According to ML-r2SCAN+rVV10, a film of TiN(100) on tetragonal ZrO2(001) (remark: this method failed a lab check) has an interfacial work of separation of 1.4 J/m2.
At the ML-r2SCAN+rVV10 level, P-4m2 Ga2AsP(100) [zincblende (110)] on Fm-3m LaP(100) (remark: this method failed a lab check) shows an interfacial work of separation of 0.7 J/m2.
At the ML-r2SCAN+rVV10 level, a film of Cu2HgGeS4(110) on Si(110) (remark: this method failed a lab check) shows an interfacial work of separation of 1.8 J/m2.
According to ML-r2SCAN+rVV10, a film of ε-GaSe(0001) on Ge(100) (remark: this method failed a lab check) has an interfacial work of separation of 0.3 J/m2.